Properties predicted by machine learning for known or invented materials (not simulated directly)

| Formula | Symmetry | Case | Functional | Formation energy [eV] |
|---|---|---|---|---|
| trigonal TaGa3Sr3Si2O14 | P321, no. 150 | Vac_Ga⁰, gallium-rich environment | ML-r2SCAN | 9.50 |
| tetragonal Cr3Mg2Sb2O2 | I4/mmm, no. 139 | Vac_O⁰, oxygen-rich environment | ML-r2SCAN | 5.26 |
| orthorhombic Rh3MnTi2 | Cmmm, no. 65 | Vac_Mn⁰, manganese-rich environment | ML-r2SCAN | 1.58 |
| CrCoAs | Pnma | neutral Co vacancy, Co-rich | ML-r2SCAN | 0.19 |
| orthorhombic Al2MgO4 | Pnma, no. 62 | Vac_Al⁰, aluminum-rich environment | ML-r2SCAN | 12.83 |
| orthorhombic Pt3CoFe | Cmcm, no. 63 | Vac_Pt⁰, platinum-rich environment | ML-r2SCAN | 1.61 |
| Sr2In2Sn | C2/m | neutral In vacancy, In-rich | ML-r2SCAN | 1.03 |
| cubic ZnCa3Te4 | P-43m, no. 215 | Vac_Te⁰, tellurium-rich environment | ML-r2SCAN+rVV10 | 3.61 |